Machine-learning estimates, not calculations

| formula | functional | remark | work of separation [J/m²] |
|---|---|---|---|
| Pm-3m YPd3(110) on R-3m Ti5Al2C3(0001) | estimated r²SCAN+rVV10 | - | 4.28 |
| hexagonal La (0001) deposited on monoclinic ScAl3N4 (010) [wurtzite (11-20)] | estimated r²SCAN+rVV10 | this method failed a lab check: work of separation | 1.88 |
| I4/mcm Pt3Ge(101) on R-3m HgIn(10-14) | estimated r²SCAN+rVV10 | - | 2.21 |
| Mo (110) in contact with polar orthorhombic hafnia-structured HfO2 (210) | estimated r²SCAN+rVV10 | this method failed a lab check: a work of adhesion's change between two substrates | 1.8 |
| cubic Ac (111) deposited on monoclinic TaAs2 (10-1) | estimated r²SCAN+rVV10 | - | 2.45 |
| rhombohedral LaCuO3 (10-14) deposited on cubic Co2MnGe (110) | estimated r²SCAN+rVV10 | - | 3.24 |
| cubic CoAl (110) deposited on cubic TmIn3 (110) | estimated r²SCAN+rVV10 | - | 2.41 |
| cubic Y2C3 (100) deposited on cubic MgAu (100) | estimated r²SCAN+rVV10 | - | 1.96 |